Machine-learning estimates, not calculations

surrogate HSE06 run on zinc-blende GaAs, As_Ga-V_As pair finished: binding energy (positive if they attract) (As_Ga(+1) + v_As(+1) → As_Ga–v_As(+2)) = 0.97 eV
surrogate r2SCAN run on bcc Mo, Nb substituting Mo and migrating via a Mo vacancy finished: activation energy for migration = 1.49 eV
estimated HSE06 run on silicon, first-neighbour pair formed by a single N interstitial and Fe at an interstitial site (remark: shallow levels aren't counted) finished: thermodynamic charge transition level (+1/0) from the valence band = 0.55 eV
estimated HSE06 run on monoclinic ZrO2, Sc replacing a Zr atom paired with a K interstitial (remark: shallow levels aren't counted) finished: +1/0 charge-state transition energy above the VBM = 0.42 eV